Estimates, from a fitted model

Columns: ML-estimated linear thermal expansion coefficient [10⁻⁶/K]; ML-estimated formation enthalpy [eV per atom]
Ho₉Se₁₄: 11 -2.1
FePt₂Au: 12 -0.15
K₉Y₁₃S₂₄: 14 -2.2
PmGdO₃: 10 -3.8
Ba₆MnPd₃O₁₀: 12 -2.3
Ga₆MoO₁₂: 8 -2.1
Tb₀.₉₈La₀.₀₂SbO₄: 7.0 -2.7
Na₂N₂: 34 -0.09